Approximate values from a learned model for known or invented materials.

compound	functional	free energy of segregation to grain boundaries [eV]
Al with Y in solid solution (650 K)	ML-r2SCAN	-0.92